{"compound": "Ga3Cu9Ni3Ir", "space_group": "P1", "method": "ML-r2SCAN, quasi-harmonic to first order", "r2SCAN-calculated average linear thermal expansivity at T = 300 K [ppm/K]": 14}